Approximate values: calculated results with some random noise added.

Next is a MoTe2/MoSSe heterobilayer (remark: this method failed a lab check: barrier for holes), where approximate r2SCAN+rVV10 with HSE06 band edges puts the valence band discontinuity ΔE_v (positive if higher in MoSSe) at -0.28 eV.
Q: What is the approximate r2SCAN+rVV10 with HSE06 band edges valence band discontinuity ΔE_v (positive if higher in WSe2) for InOBr on WSe2 (remark: this method failed a lab check: barrier for holes)? A: about 2.51 eV.
For Sb2Te2Se on MoS2 (remark: this method failed a lab check: barrier for holes), the approximate r2SCAN+rVV10 with HSE06 band edges valence band discontinuity ΔE_v (positive if higher in MoS2) is about -1.0 eV.
Going by approximate r2SCAN+rVV10 with HSE06 band edges, the valence band discontinuity ΔE_v (positive if higher in Mo0.5W0.5Se2) for WS2 on Mo0.5W0.5Se2 (remark: this method failed a lab check: barrier for holes) should be 0.5 eV.
With the approximate r2SCAN+rVV10 with HSE06 band edges functional, the valence band discontinuity ΔE_v (positive if higher in BiTeCl) for MoSi2N4 on BiTeCl (remark: this method failed a lab check: barrier for holes) works out to -0.9 eV.
The value we adopt for the approximate r2SCAN+rVV10 with HSE06 band edges valence band discontinuity ΔE_v (positive if higher in In2Se3-tet) of a CdCl2/In2Se3-tet heterobilayer (remark: this method failed a lab check: barrier for holes) is 3.34 eV.
If you need the valence band discontinuity ΔE_v (positive if higher in In2Se3-down) for a BiTeBr/In2Se3-down heterobilayer (remark: this method failed a lab check: barrier for holes), approximate r2SCAN+rVV10 with HSE06 band edges gives about 1.67 eV.
